Estimates, from a fitted model

Columns: ML-estimated static dielectric constant; ML-estimated fusion temperature [K]
Al2Ga5As4P3: 11.5 1508
Ca4PrLu3O10: 19.8 2221
Sr5TaSb3O15: 19.4 2054
NiIF: 6.1 1105
SnTe3S8: 25.3 665
PbMn2Si2O8: 11.8 1497
TiW3O8 [Ia-3]: 26.5 1892
DySnNbO6: 20.2 2015
Na2CdSe2O8: 7.8 905
Mg2CoO4: 9.6 1692
BaNb2Bi2O9: 180 1533
ZrNbFeO6: 31.5 1884
SrV2SnO8: 9.9 1550
Sr2Ni0.99Zn0.01WO6: 17.1 2183
Ca2PdO3: 11.8 2107
Ca2.98Sr0.02MgO4: 12.1 2528
Sm3B(SeO)3: 16.5 1643
YMgO3: 15.5 2062
Ge4PbS9: 14.4 1017
SiTePbS6: 22.9 834
ScCo2TaO6: 19.2 2029
La2MgO6Zr: 25.9 2488
CaTiTeS6: 19.0 989
Pb0.8Sr0.2O1.968: 19.0 1414
Ti3ZnO8: 22.4 1718
Ca3LaNb3O12 [R-3]: 33.5 1814
NaGaP2O7: 8.0 1286
NiWON2: 14.2 1612
ScMoO4Br: 10.2 1437
PbSn0.7Ti0.3O3: 328 1443
Ag5Ru2F13: 7.0 803
Ba1.92Nd0.03La0.01Ce0.04MgGe2O7: 8.8 1771